Rough figures, taken from calculations and perturbed at random

- baddeleyite-type HfO2, Lu atom occupying a Hf site beside La at a Hf site: approximate HSE06 (remark: the host may rearrange around La_Hf–Lu_Hf(0)) E(0/-2) − E_VBM 1.24 eV
- α-Al2O3, 1NN complex of Ge substituting for Al with one Hf atom in place of a host Al atom: approximate HSE06 (remark: some electrons of Ge_Al–Hf_Al(-4) may be the host's own; Ge_Al–Hf_Al(-4) may not be converged; the host may rearrange around Ge_Al–Hf_Al(-4)) energy of the -2/-4 transition above the valence band top 8.27 eV
- diamond, Mg_C-H_i pair: approximate HSE06 E(+1/0) − E_VBM 1.11 eV
- ZB GaAs, As on Ga's site: approximate HSE06 energy of the +1/0 transition above the valence band top 0.96 eV
- cubic BN, Be in place of one B atom next to C on the N site: approximate HSE06 E(0/-1) − E_VBM 1.14 eV
- wurtzite AlN (space group P63mc), Li on Al's site next to Y on Al's site: approximate HSE06 (remark: the host may rearrange around Li_Al–Y_Al(+2); the host may rearrange around Li_Al–Y_Al(+1)) transition level above valence band (+2/+1) 0.03 eV
- α-quartz SiO2 (space group P3221), extra H atom between lattice sites and the O vacancy side by side: approximate HSE06 +1/-1 level relative to the VBM 5.04 eV
- β-Si3N4, substitutional Ti on the Si site immediately neighbouring a single Si atom replacing N: approximate HSE06 (remark: some electrons of Si_N–Ti_Si(-3) may be the host's own; some electrons of Si_N–Ti_Si(-4) may be the host's own; Si_N–Ti_Si(-4) may not be converged) -3/-4 ionization level above the VBM 5.86 eV
- rock-salt MgO, B on the Mg site next to a Li_Mg substitution: approximate HSE06 E(0/-1) − E_VBM 6.75 eV
- 4H-SiC, Al_Si substitutional defect next to the C interstitial: approximate HSE06 ε(+1/0) referenced to the valence band edge 1.27 eV
- HfZrO4 (space group Pc), nearest-neighbor pair of the O vacancy and Y replacing a Zr atom, an ordered alloy: approximate HSE06 transition level above valence band (-1/-3) 5.43 eV
- c-Si, extra Ni atom between lattice sites as a nearest neighbour of a single In atom replacing Si: approximate HSE06 0/-1 ionization level above the VBM 0.78 eV